Estimates, from a fitted model

# ML-estimated forbidden gap [eV]; ML-estimated Debye temperature θ_D [K]; ML-estimated total thermal conductivity [W/(cm K)]
KTbSe0.08S1.92, 3.59 292 0.028
Sn0.88In0.12S, 1.15 217 0.0069
BAs0.9Pd0.1, 1.41 552 0.51
HoBrO, 5.61 234 0.034
Ca(SbS3)2, 1.71 241 0.017
Y0.69In0.31N, 2.17 475 0.049
Hg0.75Cd0.25Se, 0.45 155 0.010
Ca2ScAl0.92Fe0.08O5, 4.40 586 0.038
Ba8Fe10B12O41, 2.36 384 0.041
Cs2RbInCl6, 4.88 153 0.0060
ErSr4Ge2N5, 1.64 347 0.017
FeI3, 2.65 120 0.011
BaLi2Ge0.6Si0.4S4, 3.71 306 0.017
Ba3Er2(SbS4)4, 2.09 224 0.0074
Ce3ZnNa5Sn2Se12, 1.79 203 0.0069
LiCoC4O4, 4.08 310 0.050
La2ZnSe4, 1.99 230 0.011
BaSrY2O5, 4.96 408 0.016
Ge0.03Zn0.97Se0.97S0.03, 2.58 276 0.065
As2SrGe, 0.99 227 0.027
In4SbS2O, 0.89 185 0.021
Y1.99Gd0.01O3, 5.71 483 0.10
Cd0.05In0.95As0.95Se0.05, 0.58 234 0.071
Cu2.92Mn0.08NaSn2O6, 2.20 372 0.038